Neural-network predictions for known or invented materials (not first-principles results).

Compound	Method	n-type SBH [eV]
RuAl(110)/SrHfO₃(001) stack	ML-r2SCAN+rVV10 with HSE06 band edges	2.07
Ni(001)/K-terminated KMgF₃(001) stack	ML-r2SCAN+rVV10 with HSE06 band edges	5.58
Zr(0001) on ZnO(10−10) (wurtzite structure)	ML-r2SCAN+rVV10 with HSE06 band edges	-0.25
Cu(001)/HfGeO₄(112) stack	ML-r2SCAN+rVV10 with HSE06 band edges	2.85
Cu₃Au(111)/YAlO₃(001) stack	ML-r2SCAN+rVV10 with HSE06 band edges	3.69
Ni(001)/MgCO₃(101̄4) stack	ML-r2SCAN+rVV10 with HSE06 band edges	2.63
Au(111)/La-terminated La₂SiO₅(010) stack	ML-r2SCAN+rVV10 with HSE06 band edges	3.36
Rh(111)/BaO(001) stack	ML-r2SCAN+rVV10 with HSE06 band edges	1.74
Pb(111) on SnO2-ended BaSnO3(001) (cubic perovskite structure)	ML-r2SCAN+rVV10 with HSE06 band edges	-0.12
Zr(0001) on CaZrO3(001) (orthorhombic perovskite structure)	ML-r2SCAN+rVV10 with HSE06 band edges	0.88
Fe(110)/YF₃(001) stack	ML-r2SCAN+rVV10 with HSE06 band edges	3.90
K(110)/Bi₂O₃(010) stack	ML-r2SCAN+rVV10 with HSE06 band edges	0.39
Cu(111)/Sn-terminated CaSnO₃(010) stack	ML-r2SCAN+rVV10 with HSE06 band edges	1.44
Ni(111) on Ti-ended CaTiO3(010) (orthorhombic perovskite structure)	ML-r2SCAN+rVV10 with HSE06 band edges	0.57
Rh(001)/polar orthorhombic hafnia-type ZrO₂(110) stack	ML-r2SCAN+rVV10 with HSE06 band edges	2.59
Ti(0001) on SiO2(101) (α-cristobalite structure)	ML-r2SCAN+rVV10 with HSE06 band edges	2.98